About these data: all values are estimated by a machine-learned model of the named method and are neither calculated nor measured. Some random noise has been added.

Going by estimated r2SCAN+rVV10, the relaxed work of separation for Ag(001) in contact with NbSi2(11-21) (C40 structure) across an interface containing B at a coverage of 0.87 ML (remark: this method has passed no lab check, and failed one on pairs that react) should be 1.7 J/m².
Estimated relaxed interfacial work of separation for the Cu(111)/MgF2(100) (rutile structure) stack with B at an areal density of 9.5 nm^-2 between the layers (remark: not checked against measurements) (estimated r2SCAN): 0.1 J/m2.
Property: film-substrate work of separation (including relaxation, with the impurity remaining on the surface where it is more stable); system: W(110) in contact with anti-rutile-type Ti2N(111) across an interface containing O at 1/3 monolayer coverage (remark: this method has passed no lab check, and failed one on pairs that react); estimated r2SCAN+rVV10 value: 1.83 J/m2.
The table lists the estimated r2SCAN separation energy per unit area (after relaxation, impurity kept on the side that minimizes the energy) for the Al(111)/C49-type TiSi2(010) interface after the addition of 12.8 atoms/nm² of F (remark: not checked against measurements) as about 0.24 J/m2.
In estimated r2SCAN, the relaxed work of separation (cost per unit area of detaching the film, with the impurity on the more favourable face) associated with the Mo(110)-on-CrB-type VB(101) interface carrying a sheet density of 8.1e14 S atoms per cm² (remark: not checked against measurements) is 1.13 J/m2.
When the Cu3Au(111)/SrO(001) (rock salt structure) boundary decorated with 12.1 atoms/nm² of Mn (remark: this method failed a lab check: a work of adhesion's change between two substrates) is treated with estimated r2SCAN+rVV10, the separation energy per unit area (after relaxation, impurity kept on the side that minimizes the energy) is 1.9 J/m².
For the relaxed work of adhesion of In(101) on B-ended MgB2(0001) (aluminium diboride structure) with 9.5 atoms of Cr per square nanometre where the two meet (remark: this method has passed no lab check, and failed one on pairs that react), estimated r2SCAN+rVV10 yields 2.6 J/m².
